Values estimated by a neural network for possibly hypothetical materials (not calculations)

At the ML-r²SCAN, from the Fermi surface level, Sr2MgSbO6 in #225 shows an average plasma frequency ωp of 1.83 eV.